* C2H5N9O [P2_1/c], at 300 kelvin: ML-DFT-r2SCAN κ_lat without phonon-isotope scattering 2.36 W/(m K)
* Ca4Bi6Se4S9 [C2], temperature: 300: ML-r2SCAN+rVV10 mean κ_lat at room temperature with no phonon–isotope scattering (r2SCAN phonon BTE) 1.31 W/(m K)
* hafnium oxysulfide [P2_13]: ML-r2SCAN+rVV10 mean κ_lat at room temperature with no phonon–isotope scattering (r2SCAN phonon BTE) 10.1 W/(m K)
* Mg3RuO5 [P63mc], at 300 K: ML-DFT-r2SCAN κ_lat without phonon-isotope scattering 8.6 W/(m K)
* Cs3Ag2GaS4 [P21/c], temperature: 300: ML-r2SCAN+rVV10 mean κ_lat at room temperature with no phonon–isotope scattering (r2SCAN phonon BTE) 0.320 W/(m K)
* Rb3TlV2O8 [P-3m1], at 300 K: ML-r2SCAN+U κ_lat without phonon-isotope scattering 0.88 W/(m K)
* CsLaF4 [Pnma], at 300 K: ML-DFT-r2SCAN κ_lat without phonon-isotope scattering 1.69 W/(m K)
* nickel iridium oxide Ni3IrO5 [Cc], at 300 kelvin: ML-DFT-r2SCAN κ_lat without phonon-isotope scattering 9.6 W/(m K)
* zirconium tin oxide ZrSnO3 [R-3], at 300 kelvin: ML-r2SCAN+rVV10 κ_lat without phonon-isotope scattering 10.2 W/(m K)
* RbNaY4H2O6 [Amm2], at 300 K: ML-DFT-r2SCAN κ_lat without phonon-isotope scattering 5.5 W/(m K)
* In4Ge2SeS [I-4], at 300 K: ML-DFT-r2SCAN κ_lat without phonon-isotope scattering 6.4 W/(m K)
* Mg2AsPO7 [Cm], at 300 kelvin: ML-DFT-r2SCAN κ_lat without phonon-isotope scattering 5.8 W/(m K)
* Cs3AgB4S8 [P4_12_12], at 300 kelvin: ML-DFT-r2SCAN κ_lat without phonon-isotope scattering 0.39 W/(m K)
* CrSbTeSe2 [R3m], at 300 kelvin: ML-r2SCAN+rVV10 κ_lat without phonon-isotope scattering 3.5 W/(m K)
* CsIrTe28P4 [F-43m], temperature: 300: ML-DFT-r2SCAN mean κ_lat at room temperature with no phonon–isotope scattering (r2SCAN phonon BTE) 0.261 W/(m K)
* mercury cadmium selenide HgCd2Se3 [Cmc2_1]: ML-r2SCAN+rVV10 mean κ_lat at room temperature with no phonon–isotope scattering (r2SCAN phonon BTE) 0.77 W/(m K)